A fitted model's guesses for materials that may not exist:

GaAs0.6875P0.25Sb0.0625/In0.625Ga0.375P on GaAs(001) | ML-HSE06 + spin-orbit coupling (remark: this method failed a lab check) | electron barrier from the first layer into the second -0.07 eV
In0.3125Ga0.6875As0.1875Sb0.8125/In0.75Ga0.25P on InAs(001) | ML-HSE06 + spin-orbit coupling (remark: this method failed a lab check) | electron barrier from the first layer into the second -0.15 eV
interface of InAlAs (In fraction 0.625) with GaPSb (Sb fraction 0.9375) grown on GaP(110) | ML-HSE06 + spin-orbit coupling (remark: this method failed a lab check) | electron barrier from the first layer into the second 0.12 eV
interface of In0.5Al0.5As0.9375Sb0.0625 with ZnMgSe (Zn fraction 0.4375) grown on InP(001) | ML-HSE06 + spin-orbit coupling (remark: this method failed a lab check) | electron barrier from the first layer into the second 0.27 eV
interface of InAlP (In fraction 0.625) with Al0.625Ga0.375As0.625Sb0.375 grown on GaAs(110) | ML-HSE06 + spin-orbit coupling (remark: this method failed a lab check) | electron barrier from the first layer into the second -0.03 eV
interface of In0.25Ga0.75As0.3125P0.6875 with GaAs grown on GaAs(001) | ML-HSE06 + spin-orbit coupling (remark: this method failed a lab check) | electron barrier from the first layer into the second -0.15 eV
In0.5Ga0.5As0.5Sb0.5/Al0.625Ga0.375Sb on GaAs(001) | ML-HSE06 + spin-orbit coupling (remark: this method failed a lab check) | electron barrier from the first layer into the second 0.19 eV
interface of In0.625Ga0.375As0.4375P0.5625 with AlSb grown on In0.3125Ga0.6875As(001) | ML-HSE06 + spin-orbit coupling (remark: this method failed a lab check) | electron barrier from the first layer into the second 0.47 eV